Properties predicted by machine learning for possibly hypothetical materials (not simulated directly).

formula & space group & case & functional & mean electron effective mass [m_e] \\
\hline
Cs₂PdW₂O₆ & C2/m & - & ML-DFT (r2SCAN) & 2.66 \\
PtMn₂Ba₃O₉ & R3̄m & - & ML-r2SCAN+U & 4.3 \\
Mg₃Sr₂S₅ & Cmcm & - & ML-DFT (r2SCAN) & 0.55 \\
Sr₅K₂P₄ & Cmcm & - & ML-DFT (r2SCAN) & 0.31 \\
Be4P2S & P-1 & - & ML-DFT (r2SCAN) & 0.38 \\
BaSe & R3m & - & ML-r2SCAN+rVV10 & 0.46 \\
V₇AlO₁₆ & C2/c & - & ML-r2SCAN+U & 4.4 \\
Rb2W2O7 & C2/c & - & ML-DFT (r2SCAN) & 7.0 \\
Rb₂Te₂PtS₄ & Fmmm & - & ML-DFT (r2SCAN) & 0.62 \\
Al₂HgCaBr₈ & R3̄ & - & ML-r2SCAN+rVV10 & 1.58 \\
K2SnLu2O6 & C2/m & - & ML-DFT (r2SCAN) & 0.49 \\
CoGeTeO₆ & Cmm2 & - & ML-r2SCAN+U & 0.33 \\
AlAgBr₄ & I4̄ & - & ML-r2SCAN+rVV10 & 0.36 \\
Mg₃K₂SiAs₄ & R3 & - & ML-r2SCAN+rVV10 & 0.54 \\
RuAgNa₂Br₆ & P3̄m1 & - & ML-r2SCAN+rVV10 & 5.7 \\
GeWO₄ & P2₁/c & - & ML-DFT (r2SCAN) & 1.24 \\
LiY(SeO4)2 & Cm & - & ML-DFT (r2SCAN) & 0.69 \\
GaAl31N32 & P-43m & - & ML-DFT (r2SCAN) & 0.37 \\
güggenite (MgCu₂O₃) & - & - & ML-r2SCAN+U & 3.9 \\
H₂₀C₂₁SCl₄O₂ & I4mm & - & ML-r2SCAN+rVV10 & 6.3 \\
BeCsCl₃ & C2/m & - & ML-r2SCAN+rVV10 & 0.43 \\
C₁₀H₂₂I₂N₂O₄ & P1̄ & - & ML-r2SCAN+rVV10 & 5.5 \\
CuSeCl₅ & C2 & - & ML-r2SCAN+U+rVV10 & 2.07 \\
NH4Br & P4/nmm & - & ML-r2SCAN+rVV10 & 0.37 \\
InLiTeS & I2₁2₁2₁ & - & ML-r2SCAN+rVV10 & 0.29 \\
PdNaIO₆ & P3̄1c & - & ML-DFT (r2SCAN) & 4.3 \\
MgSb2O6 & P42/mnm & - & ML-DFT (r2SCAN) & 0.30 \\
C₉H₁₄F₆P₂O₄ & P2₁ & - & ML-r2SCAN+rVV10 & 6.2 \\
InRuO₄ & P6̄ & carriers: electrons & ML-HSE06 with spin-orbit coupling where it matters, over all directions & 1.66 \\
SrZn(CO3)2 & R-3 & - & ML-r2SCAN+rVV10 & 0.90 \\
MoMnO₄ & P2/c & - & ML-r2SCAN+U & 2.9 \\
SnMgRbCs & Amm2 & - & ML-DFT (r2SCAN) & 0.36 \\